Calculated results with some random noise added

According to approximate HSE06, the nearest-neighbour configuration of the Sc-on-Hf substitution and Ti on the Hf sublattice in polar orthorhombic HfO2 (space group Pca21) has a thermodynamic charge transition level (-1/-2) from the valence band of 3.98 eV.